Estimates for ideal, clean interfaces

We ran ML-predicted r2SCAN+rVV10 on the magnesium orthosilicate (010) [Pnma]/silver metagermanate (010) [P212121] interface and found that its work of separation is 1.84 J/m².

We ran ML-predicted r2SCAN+rVV10 on the titanium(10-10) [P63/mmc]/ScNi2(111) [Fd-3m] interface and found that its work of separation is 4.99 J/m².

We ran ML-predicted r2SCAN+rVV10 on Pm-3n V3Sn(100) on P21/m TiS3(001) (remark: this method failed a lab check: work of separation) and found that its work of separation is 2.55 J/m².

We ran ML-predicted r2SCAN+rVV10 on the PdHg(101) [P4/mmm]/disilicon dinitride oxide (110) [Cmc21] interface (remark: this method failed a lab check: work of separation) and found that its work of separation is 1.28 J/m².